About these data: all values are estimated by a machine-learned model of the named method and are neither calculated nor measured. Some random noise has been added.

If you need the pairing energy (positive = bound) for neutral pair from neutral constituents for Sb on O's site next to interstitial Ru in wurtzite BeO (P63mc), ML-estimated HSE06 hybrid DFT gives 4.3 eV.
For C$_\text{O}$–Si$_\text{O}$ in cassiterite (SnO$_2$), the ML-estimated HSE06 hybrid DFT binding energy (neutral defects, energy cost of separating the pair) is about 2.1 eV.
Next is Sn on Ge's site next to interstitial Na in diamond-cubic Ge (Fd-3m), where ML-estimated HSE06 hybrid DFT puts the pairing energy (> 0 is attractive) for neutral pair from neutral constituents at about 0.4 eV.
Within ML-estimated HSE06 hybrid DFT, the binding energy of the added interstitial for a single Cu interstitial attached to the dopant-decorated vacancy B2V in α-germanium (remark: all defects neutral) comes to 3.3 eV.
The relaxed interfacial work of separation for the Pt (111)/lithium niobate-type LiNbO<sub>3</sub> (11-20) interface with Cl impurities at 1.2e15 cm⁻² (remark: this method failed a lab check: a work of adhesion's change between two substrates), according to ML-estimated r2SCAN+rVV10, is about 0.8 J/m2.
